Machine-learning estimates, not calculations

compound; theory; remark; ideal work of separation [J m⁻²]
Lu(0001) deposited on Ge4As2Te7(0001); ML-predicted r2SCAN+rVV10; this method failed a lab check: work of separation; 1.96
Pm-3n Nb3Pt(100) on Fm-3m LaS(100); ML-predicted r2SCAN+rVV10; -; 2.18